Approximate values from a learned model for real and hypothetical materials.

Crystal	Space group	Functional	Electron band mass [m_0]
Dy2TeS2	Immm, orthorhombic	ML-HSE06 with spin-orbit coupling where it matters, over all directions	0.47
AgInF5	Immm, orthorhombic	ML-r²SCAN	3.6